Machine-learning estimates, not calculations

[ML-r²SCAN+rVV10] tetragonal TiGa₃ (112)/orthorhombic TcP₃ (100) (remark: this method failed a lab check: work of separation): work of separation = 2.26 J/m²
[ML-r²SCAN+rVV10] α-W (110)/cubic LaRu₂ (110): work of separation = 4.91 J/m²
[ML-r²SCAN+rVV10] R-3 MgPdF6(01-12) on R-3 ZnSnF6(01-12): work of separation = 1.09 J/m²
[ML-r²SCAN+rVV10] fcc Pt (110)/rock-salt KH (100) (remark: this method failed a lab check: work of separation): work of separation = 2.27 J/m²